## TiN(001)–YTaO4(010) (M′-fergusonite structure) interface
ML-r2SCAN+rVV10 with HSE06 band edges results
φBn: 0.55 eV

## GeTeSe4 (C2/m)
ML-DFT-HSE06 results
predicted VBM–CBM gap: 0.17 eV

## Au5Ag2 (001) (I4/mmm)
ML-DFT-r2SCAN results
γ_surf: 0.93 J m⁻²

## ordered Ti2Zn0.25Cd0.75SO8 (P-1)
ML-DFT-HSE06 results
predicted VBM–CBM gap: 4.13 eV

## ZrRu2 on β-Ga2O3(100)
ML-r2SCAN with HSE06 band edges results
remark: this method failed a lab check
φBn: 0.24 eV

## EuGd2Y21O36 (I212121)
ML-DFT-HSE06 results
predicted VBM–CBM gap: 4.07 eV

## Hf3MgTiB6 (R3m)
ML-DFT-r2SCAN results
ρ(300 K): 16.1 μΩ cm

## RbEu6UAuO14 (R-3m)
ML-HSE06, on the structure from r2SCAN results
electronic dielectric constant: 4.31